Estimated by a model fitted to DFT

crystal & theory & remark & work of separation [J/m²] \\
\hline
Zr(0001) on Al-ended Ti3AlC2(0001) (312 MAX structure) & estimated r²SCAN+rVV10 & this method has passed no lab check, and failed one on pairs that react & 3.48 \\
orthorhombic perovskite SrNbO3(101)/orthorhombic CaSnO3(010) interface & estimated r²SCAN+rVV10 & this method failed a lab check: work of separation & 3.08 \\
Mo5Si3(101)/Ta(110) interface & estimated r²SCAN+rVV10 & this method has passed no lab check, and failed one on pairs that react & 4.76 \\
cubic YSb(100)/body-centered cubic Ta(100) interface & estimated r²SCAN+rVV10 & - & 2.07 \\